Learned estimates of DFT results for real and hypothetical materials.

Compound & Symmetry & System & Method & Remark & Result \\
\hline
In$_{3}$BeAs$_{3}$Se & Pmn2$_{1}$ & (010)-oriented surface & ML-DFT (r2SCAN) & - & surface energy 0.46 J/m² \\
Ga$_{4}$Ir$_{3}$NiY$_{2}$ & P-4m2 & - & ML-DFT (r2SCAN) & - & plasma frequency 4.07 eV \\
a-Ta$_{2}$O$_{5}$–SrO (48.1 mol% Ta$_{2}$O$_{5}$, 51.9 mol% SrO) & - & - & ML-r2SCAN+rVV10 & a learned potential made the glass & dens. 6.81 g/cm3 \\
Au$_{5}$B$_{2}$ & C2/c & - & ML-DFT (r2SCAN) & without LO-TO splitting & ω$_{max}$(Γ) 625 cm-1 \\
Al$_{2}$AgAsSe$_{2}$ & I-4m2 & germanium replacing aluminum (Ge$_{Al}$) & ML-r2SCAN+rVV10 with HSE06 band edges & further charges may be stable & (+/0) donor level above the valence band 1.28 eV \\
rhombohedral SrCN$_{2}$(11-20)/tetragonal Ba$_{2}$PbO$_{4}$(001) & - & - & ML-r2SCAN+rVV10 with HSE06 band edges & - & hole barrier from SrCN$_{2}$ into Ba$_{2}$PbO$_{4}$ 0.70 eV \\
PtS$_{2}$ monolayer on an As(0001) electrode & - & - & ML-r2SCAN+rVV10 with HSE06 band edges & this method failed a lab check & φ$_{Bn}$ 0.43 eV \\
CdZnS2 & Pmn21 & S on Zn's site & ML-hybrid DFT (HSE06) & further charges may be stable & (+/0) donor level above the valence band 0.62 eV \\